Estimates only: a machine-learned model predicted what each named method would give, and no value below is a calculation or measurement. Some random noise has been added.

The surrogate HSE06 functional places the binding energy (cost of moving the two defects far apart, all species neutral) for one Li atom in an interstitial position immediately neighbouring an extra Zn atom between lattice sites in SiGe at 0.9 eV.
Surrogate HSE06 predicts the neutral binding energy (referenced to the two isolated neutral defects, positive if pairing is favoured) for the first-neighbour pair formed by substitutional Fe on the Ge site and a vacancy on the Si sublattice in SiGe, ordered as zinc blende (the real alloy is random) to be 1.6 eV.
Modelling a single Na interstitial held at the vacancy-dopant cluster SiV in Ge (Fd-3m) with surrogate HSE06, one finds that the interstitial trapping energy (energy before capture minus energy after, neutral charge states throughout) is 1.6 eV.
Q: What is the surrogate HSE06 defect-pair binding energy for Sc occupying one Ge site paired with one W atom in an interstitial position at nearest-neighbour distance in SiGe (F-43m) (remark: all defects neutral)? A: 1.65 eV.
The surrogate HSE06 neutral complex binding energy for a pair of adjacent defects in SiGe, ordered as zinc blende (the real alloy is random) comprising one F atom in place of a host Ge atom and the Co_i defect is about 2.75 eV.
Our surrogate HSE06 estimate of the pairing energy (isolated neutral defects minus neutral pair, positive if bound) for Au at an interstitial site as a nearest neighbour of the N interstitial in Ge is 1.8 eV.
For an extra Cr atom between lattice sites and an interstitial Cr atom on neighbouring sites in Si, the defect binding energy (pair and separate parts all uncharged, positive means bound) expected from surrogate HSE06 is 0.96 eV.
For reference, the surrogate HSE06 defect-pair binding energy for the nearest-neighbour pair of substitutional C and a single Mo atom replacing Ge in Ge (remark: all defects neutral) is about 0.89 eV.
For a system consisting of a vacant site bordered by three Sb and one B in substitutional positions in germanium, the surrogate HSE06 vacancy-dopant cluster binding energy (amount by which the neutral cluster lies below all its isolated neutral parts) is about 4.6 eV.
For SiGe with one Fe atom in an interstitial position sitting right next to Y at a site normally held by Si, the surrogate HSE06 binding energy (neutral pair relative to its separate neutral parts, positive if bound) is 1.5 eV.
Surrogate HSE06 interstitial binding energy (relative to the existing neutral cluster and a distant neutral interstitial, positive if bound) for the H_i defect added to a cluster of three C substituted next to a vacancy in Si: about 3.2 eV.
Q: What is the surrogate HSE06 complex binding energy (sum of the two neutral formation energies minus that of the neutral pair) for Ge with Zn occupying one Ge site sitting right next to an interstitial B atom? A: 2.0 eV.
Turning to a single Mn interstitial paired with Ru at a site normally held by Si at nearest-neighbour distance in silicon, the surrogate HSE06 binding energy (neutral pair relative to its separate neutral parts, positive if bound) amounts to about 1.7 eV.
Estimated neutral-pair binding energy for Br occupying one Si site with one Sc atom in place of a host Si atom as its nearest neighbour in SiGe (F-43m) (surrogate HSE06): 1.5 eV.
The surrogate HSE06 functional places the binding energy (drop in energy from two distant neutral defects to one neutral pair) for the Ag_i defect adjacent to the Be-on-Ge substitution in SiGe (F-43m) at about 1.9 eV.
